crystal  symmetry  case  theory  remark  result
monolayer PtS2 on PtTe  -  -  ML-r2SCAN+rVV10  -  unrelaxed W_sep 0.34 J m⁻²
Nb6CuO  Cmcm  -  ML-DFT-r2SCAN  -  estimated bandgap 0.00 eV
Ag(110)/ML SnSe  -  -  ML-r2SCAN+rVV10  -  unrelaxed W_sep 0.95 J m⁻²
monoclinic Ca14Mg3ZrGa6  P2/m  -  ML-r2SCAN+rVV10  without LO-TO splitting  highest Γ-point phonon frequency 249 1/cm
Ni(100)/ML MoSi2N4  -  -  ML-r2SCAN+rVV10  -  unrelaxed W_sep 0.80 J m⁻²
triclinic K3RbCd6Cl16  P-1  -  ML-r2SCAN+rVV10  -  estimated bandgap 3.92 eV
ZnSnP2  I-42d  C on P's site  ML-DFT-HSE06  further charges may be stable  acceptor level (-1/0) above Ev 0.03 eV
hexagonal Hf5Ge3  P63/mcm  (10-10) surface plane  ML-DFT-r2SCAN  -  electron work function 4.43 eV
rhombohedral AgCSeO3F3  R-3  -  ML-DFT-HSE06  -  estimated bandgap 3.60 eV
SiGe(001) covered by Au3In  -  -  ML-DFT-r2SCAN  -  interfacial energy γ 0.44 J m⁻²
SiTe2(0001) on MnO(100)  -  -  ML-r2SCAN+rVV10  this method failed a lab check  work of separation per unit area 0.64 J m⁻²
Mg2SiO4  Cmmm  (010) surface, from the bulk band edges  ML-DFT-r2SCAN  -  VBM depth below vacuum 6.83 eV
monoclinic KFeAlP2O8(OH)  P21/c  -  ML-DFT-HSE06  -  estimated bandgap 4.10 eV
monoclinic Ag2P2O5F2  C2/c  -  ML-r2SCAN+rVV10  without LO-TO splitting  highest Γ-point phonon frequency 1212 1/cm
monoclinic K3ScF6  P21/c  (010) surface plane, from the bulk band edges  ML-DFT-HSE06  -  VBM depth below vacuum 9.63 eV
hexagonal Mn3ZnN  P-6m2  -  ML-DFT-PBEsol  -  ΔHf -0.17 eV/atom